Estimated by a model fitted to DFT

- α-quartz SiO2, vacancy of O next to interstitial Cu: ML-estimated HSE06 binding energy (positive if they attract) (v_O(0) + Cu_i(0) → v_O–Cu_i(0)) 1.78 eV
- hexagonal La2O3, first-neighbour pair formed by the O interstitial and a single C atom replacing La: ML-predicted HSE06 charge-neutral pair binding energy 2.8 eV
- SiGe, ordered as zinc blende (the real alloy is random), nearest-neighbor pair of rhenium substituting for germanium and bromine at a germanium site: estimated HSE06 pair binding energy (Br_Ge(0) + Re_Ge(0) → Br_Ge–Re_Ge(0)) 0.9 eV
- cuprite (Cu2O), Ag occupying one Cu site next to the Cl_O substitutional defect: ML-predicted HSE06 defect-pair binding energy for Ag_Cu(0) + Cl_O(+1) → Ag_Cu–Cl_O(+1) 0.21 eV
- GaSb-I, Ag_Ga-Ca_Ga pair: ML-HSE06 complex binding energy, Ag_Ga(-1) + Ca_Ga(-1) → Ag_Ga–Ca_Ga(-2) -0.14 eV
- germanium, defect pair of an Al substitutional and a vanadium substitutional: estimated DFT-HSE06 binding energy E<sub>b</sub> for neutral pair from neutral constituents (positive if bound) 1.22 eV
- α-Al2O3, Nb occupying one Al site paired with one Cl atom in place of a host O atom at nearest-neighbour distance: ML-predicted HSE06 binding energy with the Fermi level at mid-gap -0.24 eV
- bixbyite In2O3, La on In's site next to W on In's site: ML-estimated HSE06 binding energy, neutral complex from neutral partners 0.19 eV
- 2H-WS2, Mo_W-Zr_W complex: ML-HSE06 reaction energy gain for Mo_W(0) + Zr_W(0) → Mo_W–Zr_W(0) -0.1 eV
- diamond, Sn on C's site next to interstitial K: estimated HSE06 binding energy of the pair in charge state -1 0.3 eV
- fluorite CaF2, I on F's site next to interstitial H: ML-predicted HSE06 binding energy (positive if they attract) (I_F(+3) + H_i(+1) → I_F–H_i(+4)) -0.81 eV
- zinc-blende ZnS, nearest-neighbor pair of Na substituting for Zn and N in place of one S atom: surrogate HSE06 binding energy for N_S(+1) + Na_Zn(-1) → N_S–Na_Zn(0) 1.26 eV
- wurtzite ZnO, Ag_Zn substitutional defect directly beside interstitial F: ML-predicted HSE06 fixed-charge binding energy for Ag_Zn(0) + F_i(+1) → Ag_Zn–F_i(+1) 0.51 eV
- 4H-SiC, nearest-neighbor pair of Zn replacing a Si atom and a N atom occupying a C site: surrogate HSE06 binding energy of the complex formed via N_C(+1) + Zn_Si(-2) → N_C–Zn_Si(-1) 1.81 eV
- zinc-blende GaAs [F-43m], complex of bromine in place of one arsenic atom and substitutional tin on the gallium sublattice: estimated HSE06 binding energy of the pair in charge state -1 0.4 eV
- cubic Y2O3 [Ia-3], Sc_Y-Zr_Y complex: ML-predicted HSE06 reaction energy gain for Sc_Y(0) + Zr_Y(+1) → Sc_Y–Zr_Y(+1) 0.1 eV